Estimates for ideal, clean interfaces

Crystal  Method  Remark  Result
β-DyH₂(110)/tetragonal ZrSiS(001) junction  ML-estimated r²SCAN+rVV10  -  work of interfacial separation 1.17 J m⁻²
orthorhombic Fe₃Al₂Si₄(021)/3C-Ag(110) junction  ML-estimated r²SCAN+rVV10  -  work of interfacial separation 2.13 J m⁻²
tetragonal TaP(001)/orthorhombic BaI₂(100) junction  ML-estimated r²SCAN+rVV10  this method failed a lab check: work of separation  work of interfacial separation 0.99 J m⁻²
spinel ZnCr₂O₄(111)/marcasite-type OsSb₂(010) junction  ML-estimated r²SCAN+rVV10  -  work of interfacial separation 1.19 J m⁻²
cubic Laves phase YRh₂(111)/hexagonal Ta₄AlC₃(0001) junction  ML-estimated r²SCAN+rVV10  -  work of interfacial separation 3.76 J m⁻²
P63/mcm Zr5Al3C(0001) on Fm-3m Pd(110)  ML-estimated r²SCAN+rVV10  -  work of interfacial separation 4.9 J m⁻²
fcc Cu(110)/tetragonal AgTcO₄(112) junction  ML-estimated r²SCAN+rVV10  this method failed a lab check: work of separation  work of interfacial separation 1.48 J m⁻²
orthorhombic Sr₂PdO₃(001)/cubic CdS(110) junction  ML-estimated r²SCAN+rVV10  -  work of interfacial separation 0.73 J m⁻²
Pm-3m TbHg(100) on Fm-3m TiN(100)  ML-estimated r²SCAN+rVV10  -  work of interfacial separation 2.11 J m⁻²
CaF2-type NiSi₂(111)/tetragonal Pt₂Si(101) junction  ML-estimated r²SCAN+rVV10  -  work of interfacial separation 2.49 J m⁻²
tetragonal TaTe₄(100)/rhombohedral IrF₃(101̄1) junction  ML-estimated r²SCAN+rVV10  this method failed a lab check: work of separation  work of interfacial separation 1.16 J m⁻²
P4/mmm FePd(001) on P4/nmm InBi(001)  ML-estimated r²SCAN+rVV10  -  work of interfacial separation 1.92 J m⁻²
face-centered cubic Ac(111)/chalcopyrite CuBS₂(101) junction  ML-estimated r²SCAN+rVV10  this method failed a lab check: work of separation  work of interfacial separation 1.95 J m⁻²
Ba(110) in contact with wolframite-structured ZnWO₄(010)  ML-estimated r²SCAN+rVV10  this method failed a lab check: a work of adhesion's change between two substrates  work of separation (WoS) 1.45 J m⁻²
Re(0001) in contact with caesium chloride-structured RuSi(110)  ML-estimated r²SCAN+rVV10  this method has passed no lab check, and failed one on pairs that react  work of separation (WoS) 4.68 J m⁻²
tetragonal HfH₂(101)/rhombohedral CdCl₂(0001) junction  ML-estimated r²SCAN+rVV10  this method failed a lab check: work of separation  work of interfacial separation 0.25 J m⁻²